Estimates, from a fitted model

K₂.₄Rb₀.₆ErCl₆ (potassium rubidium erbium chloride) sample notes — ML-estimated band gap should be 7.38 eV.